ML estimates for known or invented materials:

When InPrO$_{3}$/MoS$_{2}$ monolayer is calculated with ML-r²SCAN with hybrid band edges (remark: a learned potential made the glass; this method failed a lab check; 4f levels left out), the conduction-band edge of the insulator above that of the semiconductor is 1.69 eV. We ran ML-r²SCAN with hybrid band edges on amorphous ErInO3 on monolayer MoS2 (remark: a learned potential made the glass; this method failed a lab check; 4f levels left out) and found that its conduction-band edge of the insulator above that of the semiconductor is 1.16 eV.